* SnP2O6 [Pbca]: ML-r²SCAN+rVV10 mean electron effective mass 1.24 electron masses